crystal	space group	theory	E(lowest non-FM order) − E(FM) [meV per magnetic atom]
CaMn$_6$GeO$_{12}$	I4$_1$/acd, No. 142	ML-r2SCAN+U	6
Ba$_4$Pu$_3$O$_{10}$	C2/m, No. 12	ML-r2SCAN+U+rVV10	-4